Estimates, from a fitted model

# ML-estimated refractive index; ML-estimated enthalpy of formation [eV/atom]; ML-estimated melting point [kelvin]
CuNi2(AsO4)2 | 1.92 -1.34 1400
Sr3BiSe3F3 | 2.60 -2.58 1400
RhC2O4 | 1.83 -1.11 710
ErH3 (erbium(III) hydride) | 2.71 -0.62 1400
Mn0.98Fe0.01Sn0.9118Ru0.0582Sc0.04B2O6 | 1.87 -2.35 1500
AsH8GeN3O4 | 1.61 -0.77 550
CsReSe4 | 2.67 -0.59 910
Li8N2O | 2.11 -0.85 1100
Na2NiS2O14H12 | 1.50 -1.36 650
Pbca BeSb | 4.40 -0.02 1100
N2H12CdBr4O2 | 1.69 -0.78 530
TeSe2H8Cl6 | 1.86 -0.45 330
P21/c Tb2MnCo0.9Mg0.1O6 | 2.41 -2.88 1900
Ba0.58Sr0.42Ti0.5Zr0.5O3 | 2.25 -3.54 2200
ZrSr4O6 | 1.92 -3.34 2500
ReP2O7 | 1.78 -2.10 1200